Surrogate-model predictions

crystal	space group	case	theory	remark	result
rock-salt MgO	-	single N atom replacing O and a single Ni atom replacing Mg side by side	surrogate HSE06	-	fixed-charge binding energy for N_O(+1) + Ni_Mg(+2) → N_O–Ni_Mg(+3) 0.72 eV
polar orthorhombic HfO2	-	W replacing a Hf atom beside Sc at a Hf site	estimated HSE06	-	complex binding energy, Sc_Hf(0) + W_Hf(+2) → Sc_Hf–W_Hf(+2) 0.18 eV
rutile SnO2	P42/mnm	Al on the Sn site next to Ca at a Sn site	ML-predicted HSE06	-	stabilization energy of the pair in Al_Sn(-1) + Ca_Sn(-1) → Al_Sn–Ca_Sn(-2) 0.26 eV
bulk 2H-MoS2	-	In substituting for Mo and the Fe interstitial side by side	estimated HSE06	-	binding energy, neutral complex from neutral partners 2.78 eV
BAs	F-43m	vacancy-mediated Li_B (V_B partner), q = -3, zinc-blende	ML-predicted r2SCAN	-	long-range migration barrier 3.4 eV
β-Si3N4	P63/m	nearest-neighbour configuration of a single Mn interstitial and the C_Si substitutional defect	ML-estimated HSE06	shallow levels aren't counted	thermodynamic charge transition level (+2/+1) from the valence band 1.46 eV
hexagonal La2O3	P-3m1	B atom occupying a La site paired with Ga substituting for La	estimated HSE06	-	binding energy (positive if they attract) (B_La(0) + Ga_La(-2) → B_La–Ga_La(-2)) 0.61 eV
Y3Al5O12	-	Ga_O + V_O complex [+1], garnet	ML-estimated r2SCAN	-	migration energy 2.51 eV
bixbyite In2O3	-	extra C atom between lattice sites next to one Si atom in place of a host In atom	ML-estimated HSE06	shallow levels aren't counted	(+3/+1) level measured from the valence band maximum 2.24 eV
α-Ge	-	nearest-neighbour configuration of As occupying one Ge site and Te substituting for Ge	ML-predicted HSE06	-	binding energy (positive if they attract) (between neutral defects) 0.29 eV
C	Fd-3m	Hf on C moving with a neighbouring V_C with charge -2, diamond-cubic	estimated r2SCAN	-	migration barrier 8.87 eV
silicon	-	Au on the Si site paired with Sn substituting for Si	ML-HSE06	-	binding energy associated with Au_Si(0) + Sn_Si(0) → Au_Si–Sn_Si(0) 0.22 eV
BeO	-	interstitially diffusing N [+1], wurtzite	ML-r2SCAN	-	rate-limiting migration barrier 2.26 eV
zinc-blende GaP	-	interstitially diffusing Si in the +2 charge state	ML-estimated r2SCAN	-	activation energy for migration 1.17 eV
wurtzite GaN	-	extra, interstitial C atom paired with an extra, interstitial Cr atom	ML-HSE06	shallow levels aren't counted	+2/+1 ionization level above the VBM 1.53 eV
monoclinic ZrO2	-	interstitial O adjacent to Al substituting for Zr	ML-estimated HSE06	-	equilibrium binding energy at mid-gap 0.3 eV